Crystal  Space group  Functional  Remark  Result
crystalline Cu₃PdN₄ deposited on a-HfO₂  -  ML-r2SCAN  a learned potential made the glass; this method failed a lab check  effective gate work function φ_m,eff 4.4 eV
interface of Cd₀.₇₅Mg₀.₂₅S₀.₈₇₅Se₀.₁₂₅ with Ga₀.₁₂₅In₀.₈₇₅As on a (001) InP substrate  -  ML-HSE06 + SOC  this method failed a lab check  ΔE_c (In₀.₈₇₅Ga₀.₁₂₅As relative to Cd₀.₇₅Mg₀.₂₅S₀.₈₇₅Se₀.₁₂₅) -0.5 eV
(AsH₃)(H₂S)₇(As₄S₄)₄  P1, #1  ML-r2SCAN  -  ε_∞ (r2SCAN) 4.4
amorphous SiO2/HfO2 with an oxide layer of 50% Ce and 50% Ti  -  ML-r2SCAN  a learned potential made the glass; this method failed a lab check; the HfO2 is largely crystalline  ΔV_T -0.39 V